Estimates for ideal, clean interfaces

{"compound": "cubic GaN(100) on top of cubic SnTe(100)", "method": "surrogate r2SCAN+rVV10", "work of separation [J m-2]": 2.9}
{"compound": "cubic YB6(110) on top of cubic ZrO2(110)", "method": "surrogate r2SCAN+rVV10", "remark": "this method failed a lab check: work of separation", "work of separation [J m-2]": 1.6}
{"compound": "Re(0001) on GeO2(101) (rutile structure)", "method": "surrogate r2SCAN+rVV10", "remark": "this method failed a lab check: a work of adhesion's change between two substrates", "work of separation [J m-2]": 2.2}
{"compound": "rock-salt NbN(100) on top of cubic CuCl(110)", "method": "surrogate r2SCAN+rVV10", "remark": "this method failed a lab check: work of separation", "work of separation [J m-2]": 1}
{"compound": "fcc Cu(100) on top of tetragonal K2PtCl4(201)", "method": "surrogate r2SCAN+rVV10", "remark": "this method failed a lab check: work of separation", "work of separation [J m-2]": 0.4}
{"compound": "tetragonal Pr2O2Te(101) on top of cubic CuBr(111)A", "method": "surrogate r2SCAN+rVV10", "work of separation [J m-2]": 0.7}
{"compound": "cubic Ge(100) on top of orthorhombic NaAlF4(010)", "method": "surrogate r2SCAN+rVV10", "work of separation [J m-2]": 0.2}
{"compound": "F-43m AlSb(110) on Fm-3m BaF2(110)", "method": "surrogate r2SCAN+rVV10", "work of separation [J m-2]": 1}
{"compound": "hexagonal Ta3AlC2(0001) on top of cubic MgAu(111)", "method": "surrogate r2SCAN+rVV10", "work of separation [J m-2]": 3}
{"compound": "orthorhombic ZrGe2(010) on top of monoclinic Cu2GeSe3(010)", "method": "surrogate r2SCAN+rVV10", "remark": "this method failed a lab check: work of separation", "work of separation [J m-2]": 1.8}
{"compound": "Pnma NiSi(001) on P4/mmm TiAl(101)", "method": "surrogate r2SCAN+rVV10", "work of separation [J m-2]": 3.5}
{"compound": "cubic Co2MnSi(110) on top of monoclinic Pt5Se4(001)", "method": "surrogate r2SCAN+rVV10", "work of separation [J m-2]": 2}
{"compound": "MgCu2-type YPt2(110) on top of cubic CaTe(100)", "method": "surrogate r2SCAN+rVV10", "remark": "this method failed a lab check: work of separation", "work of separation [J m-2]": 1.3}
{"compound": "I4/mmm La2BiO2(103) on I4/mmm HfH2(101)", "method": "surrogate r2SCAN+rVV10", "work of separation [J m-2]": 1.3}
{"compound": "hexagonal TiB2(0001) on top of 6H SiC(10-10)", "method": "surrogate r2SCAN+rVV10", "remark": "this method failed a lab check: work of separation", "work of separation [J m-2]": 5.8}
{"compound": "body-centered cubic W(111) on top of cubic YB12(111)", "method": "surrogate r2SCAN+rVV10", "work of separation [J m-2]": 5.3}
{"compound": "orthorhombic CaAg(010) on top of hexagonal NbAu2(10-11)", "method": "surrogate r2SCAN+rVV10", "work of separation [J m-2]": 2.1}
{"compound": "cubic MgAg(110) on top of tetragonal PdS(110)", "method": "surrogate r2SCAN+rVV10", "remark": "this method failed a lab check: work of separation", "work of separation [J m-2]": 1.9}
{"compound": "body-centered cubic W(100) on top of hexagonal MoTe2(0001)", "method": "surrogate r2SCAN+rVV10", "remark": "this method failed a lab check: work of separation", "work of separation [J m-2]": 1.8}
{"compound": "F-43m VFeSb(100) on Fm-3m NaBr(100)", "method": "surrogate r2SCAN+rVV10", "work of separation [J m-2]": 0.8}
{"compound": "Ta(110) on KTaO3(110) (cubic perovskite structure)", "method": "surrogate r2SCAN+rVV10", "remark": "this method failed a lab check: a work of adhesion's change between two substrates", "work of separation [J m-2]": 1.9}
{"compound": "Nowotny–Juza LiZnP(110) on top of cubic CdTe(110)", "method": "surrogate r2SCAN+rVV10", "work of separation [J m-2]": 0.3}
{"compound": "tetragonal Ba2Nb5O9(001) on top of B3 BeTe(110)", "method": "surrogate r2SCAN+rVV10", "remark": "this method failed a lab check: work of separation", "work of separation [J m-2]": 0.7}
{"compound": "P4/nmm ZrS(001) on Fm-3m Rh(100)", "method": "surrogate r2SCAN+rVV10", "work of separation [J m-2]": 2.7}
{"compound": "cubic RuAl(111) on top of trigonal Li2CeP2(0001)", "method": "surrogate r2SCAN+rVV10", "remark": "this method failed a lab check: work of separation", "work of separation [J m-2]": 3.6}
{"compound": "cubic V3Sn(100) on top of D8m W5Si3(100)", "method": "surrogate r2SCAN+rVV10", "work of separation [J m-2]": 3.6}
{"compound": "P42/mnm RuO2(110) on Pmc21 AlGaN2(110) [wurtzite (10-10)]", "method": "surrogate r2SCAN+rVV10", "remark": "this method failed a lab check: work of separation", "work of separation [J m-2]": 1.7}
{"compound": "Sc(0001)/TiSi2(111) (C54 type)", "method": "surrogate r2SCAN+rVV10", "remark": "this method has passed no lab check, and failed one on pairs that react", "work of separation [J m-2]": 3.3}
{"compound": "P63/mmc V2AlC(0001) on P42/mnm GeO2(100)", "method": "surrogate r2SCAN+rVV10", "remark": "this method failed a lab check: work of separation", "work of separation [J m-2]": 4.2}
{"compound": "B2 TlCl(100) on top of tetragonal Sr3Ti2O7(001)", "method": "surrogate r2SCAN+rVV10", "work of separation [J m-2]": 0.4}
{"compound": "α-V3S(110) on top of body-centered cubic Li(110)", "method": "surrogate r2SCAN+rVV10", "work of separation [J m-2]": 1.6}
{"compound": "orthorhombic Ni3B(011) on top of cubic ZrMo2(110)", "method": "surrogate r2SCAN+rVV10", "work of separation [J m-2]": 5.7}